Properties predicted by machine learning for materials that may not exist.

| formula | space group | method | remark | maximum zone-center phonon frequency (no LO-TO splitting) [cm⁻¹] |
|---|---|---|---|---|
| K2MgSnTeSeS2 | Cm | ML-r²SCANh | without LO-TO splitting | 373 |
| CuCs2P | Cmcm, orthorhombic | ML-r2SCAN | without LO-TO splitting | 333 |